Machine-learning estimates, not calculations

trigonal MgBr₂(0001)/scheelite-type CaWO₄(101) interface | ML-predicted r2SCAN+rVV10 | W_sep 0.25 J/m^2
cubic SrHg(100)/cubic Mg₂Ge(111) interface | ML-predicted r2SCAN+rVV10 (remark: this method failed a lab check: work of separation) | W_sep 1.2 J/m^2